Values estimated by a neural network for possibly hypothetical materials

[ML-DFT (r2SCAN)] Sc2HfAl4Ge2Sn2 (#71): hydrostatic bulk modulus = 87 GPa